Rough figures, taken from calculations and perturbed at random.

The electron SBH shift that approximate r2SCAN (VASP, relaxed) assigns to Al for Si in plane 1 (site 2, with 2 Ti and 2 Si as neighbours) at a contact of amorphous Ti0.50Si0.50 on Si, sample 10 is about 0.15 eV.
The approximate r²SCAN data give the three-dimensional migration energy for migration of the Ga interstitial in zincblende aluminum arsenide (+1 charge state) as 1.44 eV.
The predicted (+/-) thermodynamic transition level above the valence band edge for As_Ga-Se_As in zincblende gallium arsenide (F4̄3m) (remark: at or just beyond a band edge in HSE06), using approximate HSE06, is 1.45 eV.
Our approximate r²SCAN estimate of the metastable (3+/2+) thermodynamic transition level above the valence band edge for C_O-W_Hf in m-hafnium oxide (remark: C_O–W_Hf can rearrange into a lower defect) is 1.58 eV.
Note that the approximate r²SCAN migration barrier in the (0 0 1) plane for Se migration by the vacancy mechanism in SiC (P63mc, 4H, on Si's site, paired with a vacancy of Si, charge -2) is about 5.33 eV.
If you need the metastable (-/2-) thermodynamic transition level above the valence band edge for Si_Hf-Oᵢ in ferroelectric orthorhombic hafnium oxide, approximate r²SCAN gives about 1.34 eV.
What does approximate r²SCAN give for the peak energy of the highest guest-atom jump of Va_Ru-mediated In_Ru diffusion in hcp ruthenium? 0.95 eV.
Entry for a MgBr₂/HfNBr heterobilayer (remark: this method failed a lab check: barrier for holes): approximate r2SCAN+rVV10 with HSE06 band edges valence band offset (HfNBr relative to MgBr₂) = 0.6 eV.
At the approximate HSE06 level, the binding energy Eb (positive = bound) for Fermi level at the host's own trapped hole's level for La_Hf-Mg_Hf in hafnium oxide (Pca2₁) (remark: the host may rearrange around La_Hf–Mg_Hf(+2); the host may rearrange around La_Hf(+2); the host may rearrange around Mg_Hf(+1)) is about 0.7 eV.
In approximate r²SCAN, the segregation free energy at grain boundaries (ΔF_seg) associated with Pb in Ta at 700 K is about -0.4 eV.
Question: For Va_Cu-mediated Pd_Cu diffusion in fcc copper, what is the activation energy for diffusion in approximate r²SCAN? Answer: 2.4 eV.
The approximate HSE06 (7+/5+) thermodynamic transition level above the valence band edge for the N_O defect in hexagonal lanthanum oxide (P3̄m1) (remark: the host may rearrange around N_O(+7); N_O(+7) may not be converged; the host may rearrange around N_O(+5); N_O(+5) may not be converged) is 0.89 eV.
Approximate HSE06 + SOC | the In₀.₁₂₅Ga₀.₈₇₅As₀.₁₂₅P₀.₈₇₅–InGaP (75% In) heterointerface, pseudomorphic on GaAs(001) | valence band offset (In₀.₁₂₅Ga₀.₈₇₅As₀.₁₂₅P₀.₈₇₅ relative to In₀.₇₅Ga₀.₂₅P) | -0.13 eV
Turning to Ti in Ru at 650 K, the approximate r²SCAN segregation free energy at grain boundaries (ΔF_seg) amounts to about -0.23 eV.
In approximate HSE06, the energy change on moving the impurity from bulk silicon to the interface associated with a substitutional Sn impurity (Ge or Si site) at the Si₀.₇₅Ge₀.₂₅-on-Si(110) interface (1.19×10¹⁴ per cm²) (remark: the alloy is an ordered stand-in) is about -0.1 eV.
Approximate HSE06 predicts the (+/0) thermodynamic transition level above the valence band edge for N_P-Va_Ga in cubic gallium phosphide (remark: N_P–v_Ga(+1) can rearrange into a lower defect; the host may rearrange around N_P–v_Ga(+1); N_P–v_Ga can rearrange into a lower defect; at or just beyond a band edge in HSE06) to be about -0.2 eV.
We consider migration of the Ca interstitial in wurtzite aluminum nitride (+2 charge state), for which the approximate r²SCAN migration barrier ΔEm in all three dimensions (upper limit) is 1.38 eV.
